The numbers that follow are not calculations or measurements: all are machine-learned estimates of what the specified method would give. Some random noise has been added.

Question: For the F–Pt complex (F_i–Pt_i) in 3C-SiC, what is the E_bind (isolated defects minus complex) for neutral defects in surrogate HSE06 hybrid DFT? Answer: 3.3 eV.
Within the surrogate r2SCAN meta-GGA approximation, the minimum segregation energy (interface minus semiconductor interior, at the most favourable site) for one P atom in place of a host Si atom at the buried interface of trichromium silicide (A15)-covered silicon(110) (remark: an idealized interface) takes the value -0.6 eV.
For tungsten(110) bonded to Si-terminated cobalt monosilicide (111) (FeSi structure) with B at a dose of 8.0e14 cm^-2 in between (remark: not checked against measurements), the surrogate r2SCAN meta-GGA relaxed film-substrate work of separation is 4.0 J/m2.
Surrogate HSE06 hybrid DFT pair binding energy for neutral pair from neutral constituents (> 0 is attractive) for Pd on Sn's site next to interstitial S in rutile SnO2 (P42/mnm): about 2.1 eV.
For the gold(001)/sodium chloride (110) (rock salt structure) stack with Al at an areal density of 6.1 nm^-2 between the layers (remark: not checked against measurements), the relaxed film-substrate work of separation expected from surrogate r2SCAN meta-GGA is about 0.3 J/m2.
For a system consisting of tantalum(110) in contact with yttrium oxyfluoride (0001) (rhombohedral oxyfluoride structure) across an interface containing N at a dose of 8.1e14 cm^-2 (remark: not checked against measurements), the surrogate r2SCAN meta-GGA relaxed separation work is 0.3 J/m2.
System: S on Ge's site next to interstitial Zn in zinc-blende SiGe (F-43m, an ordered alloy); functional: surrogate HSE06 hybrid DFT; binding energy (positive if they attract) (between neutral defects): 2.17 eV.
According to surrogate r2SCAN meta-GGA, the relaxed work of separation (impurity left on the energetically preferred surface) for the tungsten(110)-on-lanthanum phosphate (010) (monazite structure) interface carrying 9.3e14 atoms/cm² of B (remark: not checked against measurements) equals 0.4 J/m2.
Evaluating the interstitial-to-cluster binding energy for one Co atom in an interstitial position added to the N3V complex in diamond-cubic Ge (Fd-3m) (remark: all defects neutral) with surrogate HSE06 hybrid DFT gives about 1.7 eV.
Here the pair binding energy (neutral defects, positive means attraction) for P on O's site next to interstitial Hf in β-Ga2O3 (C2/m) is given by surrogate HSE06 hybrid DFT as about 1.9 eV.
If surrogate r2SCAN meta-GGA is used for the YGa/germanium(001) interface with an interstitial Cr atom (remark: an idealized interface), the resulting segregation energy is -2.25 eV.
The predicted relaxed adhesion energy (work per area to split the interface, minimized over which surface keeps the impurity) for the ruthenium(0001)-on-hafnium oxide (001) (baddeleyite structure) interface carrying N at 0.15 monolayer coverage (remark: this method failed a lab check: a work of adhesion's change between two substrates), using surrogate r²SCAN+rVV10, is 1.6 J/m2.
